Approximate values from a learned model for known or invented materials

At the ML-r2SCAN+rVV10 with HSE06 band edges level, Pna2_1 ZnSiN2(010) covered by P4/nmm WO3(001) shows a VBO (WO3 − ZnSiN2) of -1.42 eV.
At the ML-r2SCAN meta-GGA level, an isolated Zr impurity in Mo (molybdenum) [P6_3/mmc, No. 194] shows a solution enthalpy referenced to the pure solute element of 0.14 eV.
At the ML-r2SCAN meta-GGA level, AgHgInTe3 [Cm, No. 8] shows a directionally averaged lattice thermal conductivity κ_l at room temperature for a monoisotopic composition (Peierls–Boltzmann equation, r2SCAN) of 0.76 W m-1 K-1.
According to ML-r2SCAN+rVV10 with HSE06 band edges, Pmc21 InGaN2(100) [wurtzite (11-20)] on P42/mnm MgF2(100) has a VBO (InGaN2 − MgF2) of 4.72 eV.
According to ML-evGW0, SO3 (sulfur(VI) oxide) [P2_1/c, No. 14] has a predicted band-gap energy of 10.10 eV.
According to ML-r2SCAN with HSE06 band edges, Sc vacancy in CuSc2O4 [Fd-3m] (in the growth that favours it most) (remark: further charges may be stable) has a formation energy ΔE_f with the Fermi level at the center of the bandgap of 2.44 eV.
According to ML-r2SCAN with HSE06 band edges, Ag vacancy in AgAlS2 [I-42d] (remark: further charges may be stable) has an acceptor ionization energy (0/−1) of 0.37 eV.
At the ML-r2SCAN+rVV10 level, melt-quenched amorphous La0.79Bi0.15W0.06O1.59 (remark: a learned potential made the glass) shows a formation energy per atom (E_form) of -3.23 eV per atom.